Estimates, from a fitted model

ML-estimated thermal conductivity [W/(m K)]:
HfNiS, 6.1
ordered Sr0.5Ca0.5AgAs, 1.42
SiBr3O, 1.08
germanium carbide, 536
K2Sc2GeS5, 1.80
LiY0.7Lu0.3F4, 4.32
Ti0.15Hf0.85S2, 4.05
CsLi5O3, 2.68